Estimates for ideal, clean interfaces

Task: estimate the ML-predicted r2SCAN+rVV10 result for the Ta-terminated ε-TaN-type TaN(0001)–CoAl(110) interface (remark: this method has passed no lab check, and failed one on pairs that react).
Answer: reversible work per unit area to separate the interface into two free surfaces 5.27 J/m²

Task: estimate the ML-predicted r2SCAN+rVV10 result for cubic LaSb(100) grown on cubic SiC2N4(110) (remark: this method failed a lab check: work of separation).
Answer: work per unit area to separate the interface into two free surfaces 0.44 J/m²

Q: What does ML-predicted r2SCAN+rVV10 give for cementite-type Cr3C(001) grown on trigonal TiTe2(0001)?
A: The work per unit area to separate the interface into two free surfaces is 1.98 J/m².

Task: estimate the ML-predicted r2SCAN+rVV10 result for cubic SrF2(110) grown on orthorhombic LiC(101).
Answer: work per unit area to separate the interface into two free surfaces 0.62 J/m²

Q: What does ML-predicted r2SCAN+rVV10 give for F-43m Li2AgSb(110) on F-43m AlAs(110)?
A: The work per unit area to separate the interface into two free surfaces is 0.75 J/m².

Q: What does ML-predicted r2SCAN+rVV10 give for cubic Nb3Pt(111) grown on hexagonal Sm(0001)?
A: The work per unit area to separate the interface into two free surfaces is 3.43 J/m².

Task: estimate the ML-predicted r2SCAN+rVV10 result for orthorhombic PbO(100) grown on orthorhombic FeP2(001).
Answer: work per unit area to separate the interface into two free surfaces 0.82 J/m²

Q: What does ML-predicted r2SCAN+rVV10 give for hcp Os(0001) grown on tetragonal BaHI(001) (remark: this method failed a lab check: work of separation)?
A: The work per unit area to separate the interface into two free surfaces is 0.63 J/m².